Machine-learning estimates, not calculations

* P-6m2 TaN(10-10) on P63/mmc InGaO3(11-20): surrogate r2SCAN+rVV10 (remark: this method failed a lab check: work of separation) work of separation W_sep 1.18 J m-2
* Os(0001) on CaCO3(10−14) (calcite structure): surrogate r2SCAN+rVV10 (remark: this method failed a lab check: a work of adhesion's change between two substrates) work of separation W_sep 0.9 J m-2
* R-3m LiPb(10-11) on F-43m LiZnN(100): surrogate r2SCAN+rVV10 (remark: this method failed a lab check: work of separation) work of separation W_sep 1.5 J m-2
* tetragonal Mo5Si3(110)/rhombohedral Ni3C(01-12): surrogate r2SCAN+rVV10 work of separation W_sep 4.82 J m-2
* hexagonal MoC(10-10)/tetragonal Rb2CaH4(001): surrogate r2SCAN+rVV10 (remark: this method failed a lab check: work of separation) work of separation W_sep 0.44 J m-2
* delafossite PtCoO2(0001)/hexagonal ScTe(10-13): surrogate r2SCAN+rVV10 work of separation W_sep 4.42 J m-2
* V(110) coating on LiCl(001) (rock salt structure): surrogate r2SCAN+rVV10 (remark: this method failed a lab check: a work of adhesion's change between two substrates) work of separation W_sep 0.46 J m-2
* Pm-3m Ti3AlC(100) on Fm-3m PbSe(110): surrogate r2SCAN+rVV10 (remark: this method failed a lab check: work of separation) work of separation W_sep 1.67 J m-2